A machine-learned model estimated all of the following values to approximate the stated functional; they are not calculations or measurements. Some random noise has been added.

For a system consisting of a single vanadium interstitial added to a vacancy whose nearest neighbours include two C in diamond-cubic Ge, the ML-estimated hybrid DFT (HSE06) trap binding energy (last interstitial only, all species neutral, positive if trapped) is 4.96 eV.
If you need the interstitial trapping energy (energy before capture minus energy after, neutral charge states throughout) for a single Pd interstitial attached to a monovacancy with three Be substituted in its first shell in Si, ML-estimated hybrid DFT (HSE06) gives about 3.0 eV.
For the W_Ge-Co_Ge complex in zinc blende SiGe (ordered alloy structure), the binding energy (positive if they attract) (between neutral defects) expected from ML-estimated hybrid DFT (HSE06) is 0.28 eV.
The short answer is that the ML-estimated hybrid DFT (HSE06) complex binding energy (neutral defects, > 0 is attractive) for the B$_{\mathrm{Ge}}$–C$_{\mathrm{i}}$ complex in α-Ge is 2.27 eV.
In ML-estimated hybrid DFT (HSE06), the capture energy (drop in energy on adding one neutral interstitial to the neutral cluster) associated with a vacancy decorated with one Si on adjacent substitutional sites in diamond-cubic Ge (Fd-3m) after capturing one Ta atom in an interstitial position is 3.8 eV.
When Al on Ge's site next to P on Si's site in zinc-blende SiGe (F-43m, an ordered alloy) is treated with ML-estimated hybrid DFT (HSE06), the E_b (positive means attraction) for neutral defects is 2.1 eV.
The predicted binding energy (positive if they attract) (between neutral defects) for the complex formed by Cu substituting for Si and Li substituting for Ge in zinc blende SiGe (atomically ordered alloy), using ML-estimated hybrid DFT (HSE06), is 1.7 eV.
We report the ML-estimated hybrid DFT (HSE06) interstitial-to-cluster binding energy for one vanadium atom in an interstitial position attached to a vacant site bordered by four Be in substitutional positions in Si (remark: all defects neutral) as about 2.04 eV.
Evaluating the pairing energy for neutral pair from neutral constituents (energy cost of separating the pair) for Bi$_{Si}$-W$_{Si}$ in silicon-I with ML-estimated hybrid DFT (HSE06) gives about 1.6 eV.
If ML-estimated hybrid DFT (HSE06) is used for the Nb_Si–Bi_Ge complex in zinc-blende Si0.5Ge0.5 (compositionally ordered alloy), the resulting complex binding energy (isolated defects minus complex) for neutral defects is about 1.66 eV.
Next is a Mg–O defect pair (Mg_Si–O_i) in Si-I, where ML-estimated hybrid DFT (HSE06) puts the binding energy (positive if they attract) (between neutral defects) at 1.12 eV.
